Estimated by a model fitted to DFT

We ran estimated HSE06 on tellurium at a carbon site next to a vacancy on the silicon site in 4H-SiC and found that its complex binding energy for total charge -2 is 5.78 eV.
When the Si_O-H_i pair in monoclinic HfO2 is calculated with estimated HSE06, the binding energy when E_F lies at the conduction band's bottom is 0.11 eV.
When Bi on the Si sublattice immediately neighbouring one Pd atom in place of a host Si atom in diamond cubic Si (space group Fd-3m) is calculated with estimated HSE06, the binding energy (attraction positive) for Bi_Si(+1) + Pd_Si(0) → Bi_Si–Pd_Si(+1) is 0.22 eV.
When a nearest-neighbor pair of a Fe_i interstitial and Si replacing an O atom in Hf0.5Zr0.5O2 in hafnia's polar orthorhombic form, with Hf and Zr in alternate (001) planes is calculated with surrogate HSE06, the binding energy (positive if they attract) (Si_O(+1) + Fe_i(+1) → Si_O–Fe_i(+2)) is 1.22 eV.
We ran ML-HSE06 on a vacancy on the Ga site beside a Nb_Ga substitution in wurtzite GaN (space group P63mc) and found that its binding energy at E_F = mid-gap is 2.59 eV.
When the Si_O substitutional defect directly beside a single O vacancy in monoclinic ZrO2 (space group P21/c) is calculated with surrogate HSE06, the binding energy (positive if they attract) (Si_O(0) + v_O(+2) → Si_O–v_O(+2)) is 1.32 eV.
When the complex formed by the vanadium interstitial and the C interstitial in rhombohedral LaAlO$_{3}$ is calculated with ML-estimated HSE06, the pairing energy (neutral pair from neutral constituents, positive if bound) is 2.16 eV.
When Ga on Sn's site next to interstitial vanadium (V, which isn't a vacancy) in α-SnO (space group P4/nmm) is calculated with ML-estimated HSE06, the binding energy of the complex (positive if bound) for (Ga_Sn-vanadium_i)•• from Ga_Sn′ + vanadium_i••• is 1.28 eV.
When Cu substituting for Zn next to Y on the Zn site in wurtzite ZnO (space group P63mc) is calculated with ML-estimated HSE06, the binding energy (positive if they attract) (Fermi level at the conduction band's bottom) is 0.41 eV.
We ran surrogate HSE06 on the nearest-neighbour pair of a single C interstitial and the O-on-C substitution in diamond (C) and found that its binding energy (positive if they attract) (between neutral defects) is 5.34 eV.
We ran ML-predicted HSE06 on Ge on Y's site next to Ni on Y's site in bixbyite Y2O3 and found that its pair binding energy at total charge -4 is -0.01 eV.
We ran ML-HSE06 on one Ge atom in place of a host Zn atom immediately neighbouring the Co_i defect in zinc-blende ZnTe and found that its equilibrium binding energy at mid-gap is 0.3 eV.